Estimated by a model fitted to DFT

ML-estimated HSE predicts that the N–Mg complex (N_i–Mg_Si) in 4H-SiC (remark: shallow levels aren't counted) has a transition level above valence band (-1/-2) of 2.43 eV.